# Estimates from a network trained on simulations for materials that may not exist (not first-principles results)

We ran ML-r2SCAN+rVV10 on glassy Ta<sub>0.47</sub>Zr<sub>0.27</sub>B<sub>0.26</sub>O<sub>2.105</sub> (remark: a learned potential made the glass) and found that its mass density (ρ) is 5.98 g/cm^3.

When melt-quenched amorphous Co<sub>0.81</sub>Si<sub>0.19</sub> is calculated with ML-r2SCAN (remark: a learned potential made the glass), the mass density (ρ) is 8.05 g/cm^3.

When glassy Y<sub>0.56</sub>Zr<sub>0.44</sub>O<sub>1.72</sub> is calculated with ML-r2SCAN+rVV10 (remark: a learned potential made the glass), the mass density (ρ) is 5.30 g/cm^3.

We ran ML-r2SCAN+rVV10 on amorphous Si85Zn12Fe3 oxynitride with 15% N (remark: a learned potential made the glass) and found that its mass density (ρ) is 2.66 g/cm^3.

When glassy Al<sub>0.68</sub>Si<sub>0.24</sub>Na<sub>0.08</sub>O<sub>1.54</sub> is calculated with ML-r2SCAN+rVV10 (remark: a learned potential made the glass), the mass density (ρ) is 2.83 g/cm^3.

When glassy Sn<sub>0.51</sub>Zn<sub>0.35</sub>Mg<sub>0.14</sub>O<sub>1.51</sub> is calculated with ML-r2SCAN+rVV10 (remark: a learned potential made the glass), the mass density (ρ) is 5.99 g/cm^3.

When melt-quenched amorphous Fe–Ta–P (70 at.% Fe, 10 at.% Ta and 20 at.% P) is calculated with ML-r2SCAN (remark: a learned potential made the glass), the mass density (ρ) is 8.51 g/cm^3.

When glassy aluminum boron silicon oxynitride (B/(Al+B+Si) = 0.19, Si/(Al+B+Si) = 0.05, N/(N+O) = 0.05) is calculated with ML-r2SCAN+rVV10 (remark: a learned potential made the glass), the mass density (ρ) is 2.93 g/cm^3.

When glassy Zn<sub>0.59</sub>Al<sub>0.25</sub>Sn<sub>0.16</sub>O<sub>1.285</sub> is calculated with ML-r2SCAN+rVV10 (remark: a learned potential made the glass), the mass density (ρ) is 5.18 g/cm^3.

We ran ML-r2SCAN+rVV10 on amorphous Si75B25 oxynitride with 8% N (remark: a learned potential made the glass) and found that its mass density (ρ) is 2.16 g/cm^3.

When glassy Ge<sub>0.37</sub>Si<sub>0.17</sub>Se<sub>0.19</sub>S<sub>0.27</sub> is calculated with ML-r2SCAN+rVV10 (remark: a learned potential made the glass), the mass density (ρ) is 3.56 g/cm^3.

We ran ML-r2SCAN+rVV10 on glassy Si<sub>0.73</sub>La<sub>0.22</sub>B<sub>0.05</sub>O<sub>1.865</sub> (remark: a learned potential made the glass) and found that its mass density (ρ) is 3.29 g/cm^3.

When glassy Pb<sub>0.18</sub>Si<sub>0.17</sub>Te<sub>0.09</sub>S<sub>0.56</sub> is calculated with ML-r2SCAN+rVV10 (remark: a learned potential made the glass), the mass density (ρ) is 3.86 g/cm^3.

When glassy Sn<sub>0.62</sub>Ga<sub>0.22</sub>Al<sub>0.16</sub>O<sub>1.81</sub> is calculated with ML-r2SCAN+rVV10 (remark: a learned potential made the glass), the mass density (ρ) is 5.96 g/cm^3.

When amorphous Al39Cu36Hf25 oxide is calculated with ML-r2SCAN+rVV10 (remark: a learned potential made the glass), the mass density (ρ) is 6.06 g/cm^3.

When glassy Ta<sub>0.91</sub>Al<sub>0.09</sub>O<sub>2.41</sub> is calculated with ML-r2SCAN+rVV10 (remark: a learned potential made the glass), the mass density (ρ) is 7.19 g/cm^3.

We ran ML-r2SCAN+rVV10 on glassy Nb<sub>0.34</sub>Sb<sub>0.32</sub>Te<sub>0.34</sub> (remark: a learned potential made the glass) and found that its mass density (ρ) is 6.36 g/cm^3.

We ran ML-r2SCAN on amorphous Fe73Si11Co16 (remark: a learned potential made the glass) and found that its mass density (ρ) is 7.48 g/cm^3.

When glassy Ge<sub>0.21</sub>As<sub>0.62</sub>S<sub>0.17</sub> is calculated with ML-r2SCAN+rVV10 (remark: a learned potential made the glass), the mass density (ρ) is 4.43 g/cm^3.

We ran ML-r2SCAN on amorphous Co39P31Fe20W10 (remark: a learned potential made the glass) and found that its mass density (ρ) is 8.86 g/cm^3.

We ran ML-r2SCAN+rVV10 on glassy Hf<sub>0.64</sub>Si<sub>0.22</sub>Sc<sub>0.1</sub>Zn<sub>0.04</sub>O<sub>1.91</sub> (remark: a learned potential made the glass) and found that its mass density (ρ) is 7.28 g/cm^3.

We ran ML-r2SCAN+rVV10 on glassy Hf<sub>0.81</sub>Ta<sub>0.19</sub>O<sub>2.1</sub> (remark: a learned potential made the glass) and found that its mass density (ρ) is 9.24 g/cm^3.

When amorphous Zn55Ta29B16 oxide is calculated with ML-r2SCAN+rVV10 (remark: a learned potential made the glass), the mass density (ρ) is 6.21 g/cm^3.

We ran ML-r2SCAN+rVV10 on glassy Al<sub>0.63</sub>Si<sub>0.2</sub>K<sub>0.17</sub>O<sub>1.43</sub> (remark: a learned potential made the glass) and found that its mass density (ρ) is 2.59 g/cm^3.